Q: What does ML-r2SCAN with HSE06 band edges give for Ni on Be's site in Be2Ge (Fm-3m) (remark: further charges may be stable)?
A: The (+/0) defect level above the top of the valence band is 0.0 eV.

Q: What does ML-r2SCAN+U give for Sc$_{2}$FeYO$_{6}$ (Ibca)?
A: The K$_{0}$ is 171 GPa.

Q: What does ML-HSE06 hybrid DFT give for the point defect N$_{O}$ in MgCa$_{2}$BaSi$_{2}$O$_{8}$ (P$\bar{3}$) (remark: further charges may be stable)?
A: The (0/−) defect level above the top of the valence band is 2.5 eV.

Q: What does ML-HSE06 hybrid DFT give for Hf4Co4Si7 (I4/mmm)?
A: The estimated electronic band gap is 0.0 eV.